Learned estimates of DFT results for real and hypothetical materials (not first-principles results):

triclinic Ga3P2O2F11 in #2 by ML-r²SCAN+rVV10 => shear modulus 11.4 GPa
Sn impurity in HCP Co at T = 650 K by ML-r2SCAN => ΔG_seg (bulk → GB) -0.56 eV